Approximate values: calculated results with some random noise added.

Entry for ZrNI on Mo0.75W0.25S2: approximate r²SCAN+rVV10 with HSE06 band edges conduction band offset of ZrNI with respect to Mo0.75W0.25S2 = about 0.28 eV.
For a vertical SnS/MoSeS heterostructure of monolayers, the approximate r²SCAN+rVV10 with HSE06 band edges conduction band offset of SnS with respect to MoSeS is about 1.3 eV.
The approximate r²SCAN+rVV10 with HSE06 band edges result for the conduction band offset of HfS2 with respect to PbFI of a vertical HfS2/PbFI heterostructure of monolayers is about -0.8 eV.
The value we adopt for the approximate r²SCAN+rVV10 with HSE06 band edges conduction band offset of Mg(OH)2 with respect to SnS2 of Mg(OH)2 on SnS2 (remark: unreliable, as it has next to no gap) is 4.10 eV.
For the conduction band offset of GaSe with respect to BiOI of a vertical GaSe/BiOI heterostructure of monolayers, approximate r²SCAN+rVV10 with HSE06 band edges yields about 1.65 eV.
Checked the approximate r²SCAN+rVV10 with HSE06 band edges conduction band offset of MoSSe with respect to Mo0.75W0.25Te2 for a vertical MoSSe/Mo0.75W0.25Te2 heterostructure of monolayers and got about -0.3 eV.
For a vertical PdS2/PtTeS heterostructure of monolayers, the conduction band offset of PdS2 with respect to PtTeS expected from approximate r²SCAN+rVV10 with HSE06 band edges is about 1.47 eV.
The approximate r²SCAN+rVV10 with HSE06 band edges number for the conduction band offset of HfNI with respect to ZrNBr of a vertical HfNI/ZrNBr heterostructure of monolayers is 0.65 eV.
The approximate r²SCAN+rVV10 with HSE06 band edges value of the conduction band offset of Mo0.25W0.75S2 with respect to HfSSe for a vertical Mo0.25W0.75S2/HfSSe heterostructure of monolayers is 1.22 eV.
At the approximate r²SCAN+rVV10 with HSE06 band edges level, the conduction band offset of phosphorene with respect to MoSeS for a vertical phosphorene/MoSeS heterostructure of monolayers is 0.9 eV.
In approximate r²SCAN+rVV10 with HSE06 band edges, the conduction band offset of PdS2 with respect to BiTeI associated with PdS2 on BiTeI is about 1.70 eV.
With approximate r²SCAN+rVV10 with HSE06 band edges, the conduction band offset of WSi2N4 with respect to Mo0.75W0.25Te2 for a vertical WSi2N4/Mo0.75W0.25Te2 heterostructure of monolayers is 1.32 eV.
Approximate r²SCAN+rVV10 with HSE06 band edges puts the conduction band offset of PtO2 with respect to HfS3 for a vertical PtO2/HfS3 heterostructure of monolayers at about 0.01 eV.
The conduction band offset of LaOBr with respect to In2Se3-tet that approximate r²SCAN+rVV10 with HSE06 band edges assigns to LaOBr on In2Se3-tet is about 2.06 eV.
Approximate r²SCAN+rVV10 with HSE06 band edges | a vertical TiNBr/ZrNBr heterostructure of monolayers | conduction band offset of TiNBr with respect to ZrNBr | about -1.19 eV
Modelling a vertical ScOBr/SnO heterostructure of monolayers with approximate r²SCAN+rVV10 with HSE06 band edges, one finds that the conduction band offset of ScOBr with respect to SnO is -1.07 eV.
